Machine-learning estimates, not calculations

Pm-3m LuPd(110) on P-31m Ta2N(10-10) by ML-estimated r2SCAN+rVV10 => work of separation (WoS) 3 J m-2
Fm-3m KI(110) on P21/m ZrS3(001) by ML-estimated r2SCAN+rVV10 => work of separation (WoS) 0.24 J m-2
Pm-3m PrCd(100)/Fm-3m Ni(100) by ML-estimated r2SCAN+rVV10 => work of separation (WoS) 3.56 J m-2
P6₃/mmc SrCuAs(10-10)/P-3m1 BaMg₂P₂(10-11) by ML-estimated r2SCAN+rVV10 => work of separation (WoS) 0.91 J m-2